Estimated by a model fitted to DFT

formula	symmetry	system	functional	remark	result
4H-CSi	P6_3mc	Sn_Si–Ge_Si pair	ML-estimated hybrid DFT (HSE06)	-	complex binding energy (Ge_Si^× + Sn_Si^× -> (Ge_Si-Sn_Si)^×, isolated defects minus complex) -0.08 eV
SeZn	-	O_Se–C_Se pair	surrogate hybrid DFT (HSE06)	-	complex binding energy (C_Se^•• + O_Se^× -> (C_Se-O_Se)^••, isolated defects minus complex) 0.36 eV
C-type O3Y2	-	Sc_Y–Al_Y pair	ML-estimated hybrid DFT (HSE06)	shallow levels aren't counted	(-/2-) level relative to the valence band maximum 5.44 eV
alpha-Al2O3	R-3c	Te_O–Ga_Al pair	ML-predicted hybrid DFT (HSE06)	shallow levels aren't counted	(2+/+) level relative to the valence band maximum 1.72 eV
beta-Si3N4	P63/m	As on N's site next to Zr on Si's site	ML-hybrid DFT (HSE06)	-	complex binding energy (As_N^× + Zr_Si′′ -> (As_N-Zr_Si)′′, isolated defects minus complex) 0.75 eV
monoclinic O2Zr	-	Si_i migration, charge state 0	ML-DFT (r2SCAN)	-	migration barrier 2.38 eV
alpha-quartz SiO2	P3221	Li on Si's site next to interstitial Na	ML-predicted hybrid DFT (HSE06)	shallow levels aren't counted	(-/2-) level relative to the valence band maximum 3.76 eV
HfO4Zr	Pc	K_i–La_Hf pair, ordered alloy	estimated hybrid DFT (HSE06)	-	complex binding energy (E_F at midgap, isolated defects minus complex) 0.29 eV
AlN	-	Sn_Al–Sc_Al pair	ML-predicted hybrid DFT (HSE06)	-	complex binding energy (Sc_Al^× + Sn_Al′ -> (Sc_Al-Sn_Al)′, isolated defects minus complex) 0.31 eV
hexagonal BN	-	Cr_i migration, charge state +1	estimated DFT (r2SCAN)	-	migration barrier 0.28 eV
α-quartz GeO2	P3121	In on Ge's site next to Nb on Ge's site	estimated hybrid DFT (HSE06)	shallow levels aren't counted	(0/-) level relative to the valence band maximum 5.32 eV
zinc-blende CdTe	F-43m	I on Te's site next to In on Cd's site	ML-estimated hybrid DFT (HSE06)	shallow levels aren't counted	(2+/0) level's depth below the conduction band minimum 0.14 eV
Ge	-	In_Ge–Al_Ge pair	ML-predicted hybrid DFT (HSE06)	-	complex binding energy (Al_Ge′ + In_Ge′ + h⁺ -> (Al_Ge-In_Ge)′, isolated defects minus complex) -0.27 eV
β-Ga2O3	-	Ga_i–Br_O pair	ML-estimated hybrid DFT (HSE06)	-	complex binding energy (Fermi level at the host's own trapped hole's level, isolated defects minus complex) -0.96 eV
tungstenite (S2W)	P6_3/mmc	Ga_S–Ca_W pair	ML-estimated hybrid DFT (HSE06)	shallow levels aren't counted	(0/-) level's depth below the conduction band minimum 0.99 eV
tetragonal O3SrTi	-	Mo_i migration, charge state +2	surrogate DFT (r2SCAN)	-	migration barrier 1.75 eV
monoclinic HfO2	-	Be_i–Nb_Hf pair	surrogate hybrid DFT (HSE06)	-	complex binding energy (Nb_Hf^× + Be_i^•• -> (Nb_Hf-Be_i)^••, isolated defects minus complex) 0.2 eV
GaN	-	Ni_i–Si_Ga pair	estimated hybrid DFT (HSE06)	shallow levels aren't counted	(3+/2+) level relative to the valence band maximum 0.19 eV
diamond cubic Si	Fd-3m	interstitial Li next to interstitial vanadium (V, which isn't a vacancy)	surrogate hybrid DFT (HSE06)	-	complex binding energy (Li_i^• + vanadium_i^× + e⁻ -> (Li_i-vanadium_i)^×, isolated defects minus complex) 0.65 eV
anatase (O2Ti)	-	P_Ti–B_Ti pair	ML-hybrid DFT (HSE06)	-	complex binding energy (B_Ti^• + P_Ti^• -> (B_Ti-P_Ti)^••, isolated defects minus complex) 0.55 eV
C	Fd-3m	Ni_i–N_C pair	ML-estimated hybrid DFT (HSE06)	-	complex binding energy (N_C′ + Ni_i′ -> (N_C-Ni_i)′′, isolated defects minus complex) 1.68 eV
zinc-blende GaSb	F-43m	Br on Sb's site next to a vacancy of Ga	ML-predicted hybrid DFT (HSE06)	-	complex binding energy (Br_Sb^•• + Vac_Ga′′ -> (Br_Sb-Vac_Ga)^×, isolated defects minus complex) 1.69 eV
OZn	-	P_O–F_O pair	estimated hybrid DFT (HSE06)	-	complex binding energy (F_O^• + P_O′ -> (F_O-P_O)^×, isolated defects minus complex) 0.58 eV
CaF2	Fm-3m	Na_Ca–Ag_Ca pair	ML-estimated hybrid DFT (HSE06)	shallow levels aren't counted	(+/0) level relative to the valence band maximum 1.01 eV
garnet Al5O12Y3	-	Cr_i migration, charge state +2	ML-predicted DFT (r2SCAN)	-	migration barrier 0.91 eV
GaP	-	Si_Ga–Ge_Ga pair	estimated hybrid DFT (HSE06)	-	complex binding energy (E_F at the VBM, isolated defects minus complex) -0.33 eV
rutile O2Sn	-	Zn_Sn–C_O pair	ML-predicted hybrid DFT (HSE06)	shallow levels aren't counted	(2+/0) level relative to the valence band maximum 2.48 eV
zincblende SZn	-	Sn_i migration, charge state 0	estimated DFT (r2SCAN)	-	migration barrier 0.83 eV
cuprite (Cu2O)	-	P_Cu–N_O pair	surrogate hybrid DFT (HSE06)	-	complex binding energy (N_O′ + P_Cu^• -> (N_O-P_Cu)^×, isolated defects minus complex) 1.26 eV
AlAs	-	Cu_Al–Ag_Al pair	estimated hybrid DFT (HSE06)	shallow levels aren't counted	(0/-) level relative to the valence band maximum 0.46 eV
bixbyite In2O3	Ia-3	F_i–Na_In pair	surrogate hybrid DFT (HSE06)	shallow levels aren't counted	(+/0) level's depth below the conduction band minimum 2.23 eV
wurtzite BeO	-	Ti_Be–Ga_O pair	ML-hybrid DFT (HSE06)	-	complex binding energy (E_F at midgap, isolated defects minus complex) 3.19 eV